# Machine-learning estimates for real and hypothetical materials

tetragonal Cu<sub>2</sub>ThO<sub>4</sub> (I4<sub>1</sub>/a) | ML-BEEF-vdW | predicted energy band gap 0.67 eV
monoclinic NiTcO<sub>3</sub> (0 0 1) (P2<sub>1</sub>/c) | an ML model of the study of adsorption in HSE06 (starting from r2SCAN's structures) | HSE06 adsorption energy of H<sub>2</sub>O -1.02 eV
hexagonal Tb<sub>3</sub>CuSnS<sub>7</sub> (P6<sub>3</sub>), Pd<sub>Sn</sub>, growth conditions most conducive to defect formation | ML-r2SCAN with HSE06 band edges (remark: further charges may be stable) | defect formation energy with E<sub>F</sub> halfway between the VBM and CBM 1.99 eV
tetragonal Tl<sub>7</sub>CrCo<sub>15</sub>As<sub>16</sub> (I4/mmm) | ML-r²SCAN | bulk modulus K 51.5 GPa
trigonal AlCo<sub>2</sub>TcBr<sub>2</sub>O<sub>8</sub> (P3) | ML-r2SCAN+U+rVV10 | effective mass of holes 3.7 m₀
a-Y–Si–O–N (19.7 at.% Y, 18.9 at.% Si, 49.1 at.% O and 12.3 at.% N) | an ML model of a learned potential | mass density (ρ) 4.07 g/cm³
R-3 ZnGeO3(0001) on P42/mnm MgF2(101) | ML-r2SCAN+rVV10 with HSE06 band edges | valence band offset E<sub>v</sub>(film) − E<sub>v</sub>(substrate) 2.89 eV
InGa2N3 (Pna21) | ML-r2SCAN+rVV10 | effective mass of holes 1.38 m₀
a-SiO<sub>2</sub>/(Ca,V)O<sub>x</sub>/a-HfO<sub>2</sub> (Ca:V = 75:25 in the interlayer) | ML-r²SCAN (remark: a learned potential made the glass; this method failed a lab check; the HfO2 is largely crystalline) | ΔV<sub>th</sub> -0.661 V
orthorhombic Eu<sub>3</sub>AlPd<sub>2</sub> (Cmmm) | ML-r²SCAN | ΔE<sub>f</sub> -0.59 eV atom⁻¹
orthorhombic Rb<sub>2</sub>InSbO<sub>6</sub> (Cccm) | ML-r2SCAN+rVV10 | ΔE<sub>f</sub> -1.53 eV atom⁻¹
junction between In<sub>0.3125</sub>Ga<sub>0.6875</sub>As<sub>0.125</sub>Sb<sub>0.875</sub> and In<sub>0.8125</sub>Ga<sub>0.1875</sub>As<sub>0.625</sub>P<sub>0.375</sub> on GaSb(001) | ML-HSE06 + SOC (remark: this method failed a lab check) | conduction band offset E<sub>c</sub>(second layer) − E<sub>c</sub>(first layer) -0.46 eV
junction between Ga<sub>0.75</sub>Al<sub>0.25</sub>As and Ga<sub>0.5</sub>In<sub>0.5</sub>P on In<sub>0.25</sub>Al<sub>0.75</sub>As(001) | ML-HSE06 + SOC (remark: this method failed a lab check) | conduction band offset E<sub>c</sub>(second layer) − E<sub>c</sub>(first layer) 0.04 eV
niobium arsenide (001)/indium tantalate (110) | ML-r2SCAN+rVV10 with HSE06 band edges (remark: this method failed a lab check) | electron barrier height 1.24 eV
CsLiThTe3 (Cmcm), Cs vacancy, in the growth that favours it most | ML-r2SCAN with HSE06 band edges (remark: further charges may be stable) | defect formation energy with E<sub>F</sub> halfway between the VBM and CBM 0.40 eV
IrTiAl metallic glass (atomic ratio Ir:Ti:Al = 71:24:5) | ML-r²SCAN (remark: a learned potential made the glass; the modulus is about 15% above a fully relaxed glass's) | modulus of elasticity in tension 176 GPa
H8PbC4O6 (P3m1) | ML-r2SCAN+rVV10 | predicted energy band gap 4.43 eV
KSc(AlH4)4 (Cmcm) | ML-HSE06 | optical permittivity ε<sub>opt</sub> 2.99
orthorhombic Cu<sub>2</sub>BeSiSe<sub>4</sub> (Pmn2<sub>1</sub>) | ML-r²SCAN | effective mass of holes 0.64 m₀
orthorhombic Pt<sub>2</sub>MoO<sub>4</sub>(SeO<sub>3</sub>)<sub>2</sub> (Pnma) | ML-r²SCAN | ΔE<sub>f</sub> -0.99 eV atom⁻¹
tetragonal BaSr<sub>2</sub>Mg<sub>2</sub>F<sub>10</sub> (I4/mmm) | ML-r²SCAN (remark: without LO-TO splitting) | ω<sub>max</sub>(Γ) 507 cm^-1
NiTa2N4 (Cc) | ML-r²SCAN | bulk modulus K 213 GPa
a-GeTeSe (atomic ratio Ge:Te:Se = 31:13:56) | ML-r²SCAN (remark: a learned potential made the glass) | dielectric constant κ (static) 10.2
monoclinic YAu<sub>2</sub>Bi<sub>2</sub> (1 1 1) (P2<sub>1</sub>/m) | ML-r2SCAN+rVV10 | vacuum work function 4.11 eV